Estimates, from a fitted model

For each compound: ML-estimated point of fusion [kelvins]; ML-estimated volume per atom [Å³]; ML-estimated thermal conductivity [W/(m K)]
EuMgSnSe4 = 1200 28 1.0
ZrSi3 = 1700 16.3 29
SnRuRh2 = 1700 14.9 35
CdIn2Te3Br = 890 34 0.54
Zr2Pt = 1900 20 9
BeZnCd2Se4 = 1400 24 2.1
Rb2BeCl4 = 760 29 0.9
Yb2Ge2S7 = 1400 23 1.7
K0.82Cs1.18SeBr6 = 820 34 0.47
Dy2Zr3FeGe4 = 2000 19.5 5.1
Ir9P = 2300 14.0 28
Tb2Zr2O7 (Fd-3m) = 2500 13.2 1.9
In0.84Te0.2S0.8 (Fm-3m, #225) = 1100 25 3.5
Ta2Au = 2300 17.5 20
OsAs4 = 1400 18.1 8
Zr5As3S = 2300 18.6 6.5
Rb2SeI6 = 690 41 0.46
nickel metasilicate (NiSiO3) = 1800 10.1 7.1
CsCl2 = 550 37 0.63
SmSBr = 1500 28 1.3
Li6Pr2Fe = 650 23 6.0
Pr2Sn = 1800 31 3.8
Li3MnPbO7 = 940 10.9 2.1
SrICl = 980 32 0.8
Rb9BiSe6 (I4/mcm, #140) = 1000 38 0.55
Li3TbBr6 = 830 26 0.62
Ta3P4 = 2000 16.5 9
Y2Mn1.7Cu0.3O7 (Fd-3m, #227) = 1900 11.2 3.2
CaEu2O4 = 2200 14.6 3.7
Fe2BrN = 1200 16.1 6.1
AgInHf2Se6 = 1400 25 0.79
MoMn5 = 1500 13.0 9